ML estimates for known or invented materials.

ML-r²SCAN run on Pb3Ru3O10 (Imm2, orthorhombic), neutral vacant oxygen site, oxygen-rich environment finished: formation energy E_f = 0.71 eV
ML-r²SCAN run on Mg3Nb4Ga8Pt (R-3), neutral Ga vacancy, Ga-rich finished: formation energy E_f = 1.46 eV
ML-r²SCAN run on Sr6GeBiN2 (Pmn21), neutral N vacancy, N-rich finished: formation energy E_f = 0.67 eV
ML-r²SCAN run on GaSbO4 (P3121), neutral Sb vacancy, Sb-rich finished: formation energy E_f = 9.68 eV